| Formula | Space group | Case | Method | Remark | Result |
|---|---|---|---|---|---|
| tetragonal LuSO4 | I41/amd, No. 141 | - | ML-r2SCAN meta-GGA | - | formation energy per atom -2.5 eV per atom |
| tetragonal Zr2Pt2S | P4/mbm, No. 127 | - | ML-r2SCAN meta-GGA | - | intraband plasma frequency 3.8 eV |
| triclinic C16H28CoN2O8 | P-1, No. 2 | hydrogen monovacancy | ML-r²SCAN+rVV10 with HSE06 band edges | further charges may be stable | (+/0) thermodynamic transition level above the valence band edge 0.7 eV |
| Ag2ZnGeSe4 | I-4 | Sb on Ge's site | ML-r²SCAN with HSE06 band edges | further charges may be stable | (+/0) thermodynamic transition level above the valence band edge 0.9 eV |
| monoclinic ScSbTe3 | P21/m, No. 11 | (001) facet, from the bulk band edges | ML-HSE06 hybrid DFT | - | ionisation energy 5.2 eV |
| tetragonal RhPtGa4 | P4/mmm, No. 123 | - | ML-r2SCAN meta-GGA | - | shear elastic modulus 25 GPa |
| 69.1SiO2-27.8ZnO-3.1P2O5 glass (mol%) | - | - | ML-r²SCAN+rVV10 | a learned potential made the glass | formation energy per atom -2.6 eV per atom |
| tetragonal Hf2RuPdBi2 | I-42d, No. 122 | oxygen-on-bismuth substitution, in the growth that favours it most | ML-r²SCAN with HSE06 band edges | further charges may be stable | formation energy ΔE_f with the Fermi level at the center of the bandgap 5.4 eV |
| C6H4BrNO3 | P21/c | - | ML-r²SCAN+rVV10 | - | CBM effective mass 6 m0 |
| 87Ta2O5·13Sc2O3 glass | - | - | ML-HSE06 hybrid DFT | a learned potential made the glass | predicted energy gap including band tails 4.6 eV |
| monoclinic Sr4LaCo2MoO11 | P21, No. 4 | - | ML-r²SCAN+U | - | formation energy per atom -2.7 eV per atom |
| D0a Cu3Al(001)/cubic CoSi(111) | - | - | ML-r²SCAN+rVV10 | this method failed a lab check | ideal work of separation 3.3 J/m^2 |
| monoclinic Ba2Hf3SnSe2N8 | C2/m, No. 12 | - | ML-r²SCAN+rVV10 | without LO-TO splitting | top zone-centre optical mode 1177 cm-1 |
| tetragonal Si3P2Se4 | I4mm, No. 107 | - | ML-r²SCAN+rVV10 | without LO-TO splitting | top zone-centre optical mode 560 cm-1 |
| TiRe2Al | Fm-3m | - | ML-PBEsol with spin–orbit coupling | - | bulk resistivity at room temperature 43 μΩ-cm |
| Pd/GaN(0001) stack | - | - | ML-r2SCAN meta-GGA | - | interface energy 0.2 J/m^2 |
| tetragonal ScCu2P2 | I4/mmm, No. 139 | Cu/Sc site exchange, charge: 0 | ML-r2SCAN meta-GGA | - | swap energy ΔE_swap for two nearby atoms 2.6 eV |
| trigonal CaSb2O6(11-20)/cubic BeSe(110) | - | - | ML-r²SCAN+rVV10 | this method failed a lab check | ideal work of separation 1.4 J/m^2 |
| cubic Ca3AsCl3 | Pm-3m, No. 221 | sulfur-on-chlorine substitution | ML-r²SCAN+rVV10 with HSE06 band edges | further charges may be stable | (0/−) thermodynamic transition level above the valence band edge 0.4 eV |
| Sn8Te9 | R-3m | Sn and Te on each other's sites, charge: 0 | ML-r²SCAN+rVV10 | - | swap energy ΔE_swap for two nearby atoms 0.9 eV |
| HfTl on HfO2 | - | - | ML-r2SCAN meta-GGA | a learned potential made the glass | unrelaxed W_ad 1.7 J/m^2 |
| tetragonal cobalt gallate | P4122, No. 91 | magnesium-on-gallium substitution, in the growth that favours it most | ML-r²SCAN with HSE06 band edges | further charges may be stable | formation energy ΔE_f with the Fermi level at the center of the bandgap 0.2 eV |
| Co2PdAu2 | I4/mmm | - | ML-DFT (PBEsol) | - | bulk resistivity at room temperature 5 μΩ-cm |
| orthorhombic MgZn2S3 | Imm2, No. 44 | aluminum-on-magnesium substitution | ML-HSE06 hybrid DFT | further charges may be stable | (+/0) thermodynamic transition level above the valence band edge 3.7 eV |
| orthorhombic Cu11Ni24MnO36 | Cmmm, No. 65 | - | ML-r²SCANh | - | formation energy per atom -1.2 eV per atom |
| rhombohedral La2ZnRhO6 | R-3, No. 148 | - | ML-r2SCAN meta-GGA | - | shear elastic modulus 52 GPa |
| amorphous La38Cu33Sn29 oxynitride with 20% N | - | - | ML-HSE06 hybrid DFT | a learned potential made the glass | predicted energy gap including band tails 3.3 eV |
| orthorhombic Ag48PbS23 | Amm2, No. 38 | (010) facet | ML-r²SCAN+rVV10 | - | ionisation energy 5.6 eV |
| tetragonal Y16Sc24Au5 | I4/mmm, No. 139 | (110) facet | ML-r2SCAN meta-GGA | - | ΔE_H* (r2SCAN) -1.3 eV |
| trigonal La3Pt3Ga | P3, No. 143 | - | ML-r2SCAN meta-GGA | - | shear elastic modulus 20 GPa |
| LaGa0.25Sc0.75O3/KNbO3 interface on PbSnO3(001) | - | - | an ML model of a dielectric-dependent hybrid with spin–orbit coupling | this method failed a lab check | VBM of the first layer relative to the second layer -0.3 eV |
| cubic DyPtSb | F-43m, No. 216 | oxygen-on-antimony substitution, in the growth that favours it most | ML-r²SCAN with HSE06 band edges | further charges may be stable | formation energy ΔE_f with the Fermi level at the center of the bandgap 4.1 eV |